A fitted model's guesses for materials that may not exist (not calculations)

ML-r²SCAN+rVV10 with HSE06 band edges run on TiAl(101)/Nb₂O₅(100) (B-type pentoxide type) finished: electron barrier = 0.3 eV
ML-DFT-r2SCAN run on NbGe₂ in contact with InAlP₂(001) finished: interface energy = 1.0 J/m²
ML-DFT-r2SCAN run on a-SiO₂/a-HfO₂ interface with La–Al oxide interlayer (cation ratio 75:25) (remark: a learned potential made the glass; this method failed a lab check; the HfO2 is largely crystalline) finished: threshold shift = -0.51 V
ML-G0W0 with spin-orbit coupling run on orthorhombic ZnGeTeO₆ (Aem2) finished: estimated band gap = 3.9 eV
ML-r²SCAN+rVV10 run on (010) monoclinic C₆H₂Cl₃I surface (P2₁/c), from the bulk band edges finished: ionization potential = 6.0 eV
ML-r²SCAN+rVV10 run on Cs3InS3 (R-3) finished: electron effective mass = 0.4 m_e
ML-r²SCAN+rVV10 run on orthorhombic KLi₃H₄Rh₄S₄ (Pca2₁) finished: formation energy = -0.7 eV/atom
ML-r²SCAN+rVV10 run on rhombohedral PdBiSnRa (R3m) finished: shear modulus = 18 GPa
ML-DFT-r2SCAN run on monoclinic ScMnBi₂O₆ (P2₁/c) finished: shear modulus = 65 GPa
ML-DFT-r2SCAN run on cubic W₂Ti₂C₃ (Im3̄) finished: plasma frequency = 3.7 eV
ML-DFT-r2SCAN run on Nb, isolated Hf impurity finished: heat of solution from its element = 0.3 eV
ML-DFT-r2SCAN run on amorphous Hf₀.₇₇Ba₀.₂₃O₁.₀₈N₀.₄₆ (remark: a learned potential made the glass) finished: static dielectric constant = 19
ML-r²SCAN+rVV10 run on Fd-3m Pd13Te3(111) on Pbca HfO2(010) (remark: this method failed a lab check) finished: work of separation = 1.4 J/m²
ML-r²SCAN+rVV10 with HSE06 band edges run on cubic CaF₂(110)/hexagonal Mg₃BN₃(101̄0) heterojunction finished: valence offset (film less substrate) = -5.1 eV
ML-r²SCAN+rVV10 with HSE06 band edges run on Sb(0001)/NaCl(001) (rock salt type) finished: electron barrier = 3.5 eV
ML-DFT-r2SCAN run on ScNAl2 (P4/mmm), (203) surface finished: work function = 3.5 eV